Surrogate-model predictions for possibly hypothetical materials.

Within ML-r²SCAN, a (001)-oriented surface of orthorhombic RbHg<sub>2</sub> (space group Imma, no. 74) is found to have a work function of 2.3 eV.
Within ML-r²SCAN, a (010)-oriented surface of orthorhombic MnAl<sub>49</sub>Si<sub>16</sub>PbAu<sub>5</sub> (space group Pbam, no. 55) is found to have a work function of 4.3 eV.
Within ML-r²SCAN, a (101)-oriented surface of orthorhombic TiCr<sub>12</sub>Bi<sub>2</sub>W (space group Pmmn, no. 59) is found to have a work function of 4.0 eV.
The (11-20) surface of Co3FeSe6 (space group R-3) was studied in ML-r2SCAN+rVV10, where its work function equals 5.4 eV.
Within ML-r²SCAN, a (10-12)-oriented surface of hexagonal SrIrGa (space group P6<sub>3</sub>/mmc, no. 194) is found to have a work function of 3.2 eV.
Within ML-r²SCAN, a (111)-oriented surface of tetragonal CrCo<sub>2</sub>Ga<sub>3</sub> (space group P4/mmm, no. 123) is found to have a work function of 4.5 eV.
A (100)-oriented surface of monoclinic Mo<sub>17</sub>O<sub>47</sub> (space group P2/m, no. 10) was studied in ML-r²SCAN, where its work function equals 5.7 eV.
A (011)-oriented surface of monoclinic CaIn<sub>4</sub>Bi<sub>2</sub> (space group P2<sub>1</sub>/c, no. 14) was studied in ML-r2SCAN+rVV10, where its work function equals 3.9 eV.
A (310)-oriented surface of tetragonal V<sub>5</sub>Ni<sub>4</sub>P<sub>2</sub>N<sub>2</sub> (space group I4/m, no. 87) was studied in ML-PBEsol, where its work function equals 4.4 eV.
Within ML-r²SCAN, a (10-10)-oriented surface of hexagonal MoCoP<sub>2</sub> (space group P6<sub>3</sub>/mmc, no. 194) is found to have a work function of 5.0 eV.
A (112)-oriented surface of tetragonal BaTiSbP (space group P4/nmm, no. 129) was studied in ML-r2SCAN+rVV10, where its work function equals 3.5 eV.
A (100)-oriented surface of tetragonal Th<sub>5</sub>PSe<sub>4</sub> (space group I4/mmm, no. 139) was studied in ML-r²SCAN, where its work function equals 2.6 eV.
Within ML-r²SCAN, a (11-20)-oriented surface of hexagonal Sr<sub>6</sub>Ge (space group P-62m, no. 189) is found to have a work function of 2.4 eV.
Within ML-r²SCAN, a (111)-oriented surface of cubic Y<sub>2</sub>Rh<sub>6</sub>BC (space group Fm-3m, no. 225) is found to have a work function of 4.4 eV.
A (10-1)-oriented surface of monoclinic LaPd<sub>3</sub>Nb (space group C2/m, no. 12) was studied in ML-r²SCAN, where its work function equals 3.4 eV.
A (010)-oriented surface of orthorhombic Zr<sub>4</sub>NiN<sub>2</sub> (space group Cmcm, no. 63) was studied in ML-r²SCAN, where its work function equals 3.4 eV.
The (11-20) surface of Ta3Se4 (space group P63/m) was studied in ML-r²SCAN, where its work function equals 4.6 eV.
The (110) surface of TaMoNiAl (space group F-43m) was studied in ML-r²SCAN, where its work function equals 4.6 eV.
Within ML-r²SCAN, the (010) surface of Fe3Ge (space group C2221) is found to have a work function of 4.5 eV.
Within ML-r²SCAN, the (511) surface of NbIr6Zn5 (space group Cmmm) is found to have a work function of 4.9 eV.
The (100) surface of Ra2CrH6 (space group Fm-3m) was studied in ML-r²SCAN, where its work function equals 2.0 eV.
A (116)-oriented surface of tetragonal La<sub>6</sub>PtAg (space group I4/mmm, no. 139) was studied in ML-r²SCAN, where its work function equals 2.9 eV.
Within ML-r2SCAN+rVV10, a (10-17)-oriented surface of rhombohedral Y<sub>2</sub>PtTe (space group R-3m, no. 166) is found to have a work function of 3.7 eV.
Within ML-r²SCAN, a (100)-oriented surface of orthorhombic Cu<sub>2</sub>MgTe<sub>3</sub> (space group Imm2, no. 44) is found to have a work function of 5.4 eV.
A (21-31)-oriented surface of hexagonal Hf<sub>4</sub>AlC<sub>2</sub>N (space group P6<sub>3</sub>mc, no. 186) was studied in ML-LDA, where its work function equals 3.9 eV.
Within ML-r²SCAN, the (121) surface of TiMo2N4 (space group Pnnm) is found to have a work function of 4.7 eV.
A (110)-oriented surface of cubic Cu<sub>2</sub>SGa (space group Fm-3m, no. 225) was studied in ML-r²SCAN, where its work function equals 4.7 eV.
A (301)-oriented surface of tetragonal YNi<sub>2</sub>P<sub>2</sub> (space group I4/mmm, no. 139) was studied in ML-r²SCAN, where its work function equals 3.8 eV.
The (100) surface of NiV2S4 (space group C2/m) was studied in ML-r²SCAN, where its work function equals 5.0 eV.
Within ML-r²SCAN, a (001)-oriented surface of monoclinic V<sub>2</sub>Cr<sub>2</sub>C<sub>3</sub> (space group C2/m, no. 12) is found to have a work function of 4.1 eV.
A (10-10)-oriented surface of trigonal Pt<sub>3</sub>CaBi (space group P-3m1, no. 164) was studied in ML-PBEsol, where its work function equals 3.7 eV.
A (113)-oriented surface of tetragonal Fe<sub>5</sub>Co<sub>7</sub> (space group P4/mmm, no. 123) was studied in ML-r²SCAN, where its work function equals 4.6 eV.